Predictions of a model fitted to DFT (not calculations)

Calculations on PtZnTeO₆ (P312, trigonal) with ML-r2SCAN yield a piezoelectric voltage constant g33 maximized over crystal orientation of 12 mV m/N.
With ML-r²SCAN+U and HSE06, we obtain for FeBeSiO₄ (R3, rhombohedral) a piezoelectric voltage constant g33 maximized over crystal orientation of 17 mV m/N.
With ML-r²SCAN+rVV10 and r²SCAN, we obtain for C₄H₁₂BiKO₁₂Ca (P1, triclinic) a piezoelectric voltage constant g33 maximized over crystal orientation of 169 mV m/N.
Calculations on Ga₃AgP₂S₂ (P4̄m2, tetragonal) with ML-r²SCAN+rVV10 and r²SCAN yield a piezoelectric voltage constant g33 maximized over crystal orientation of 16 mV m/N.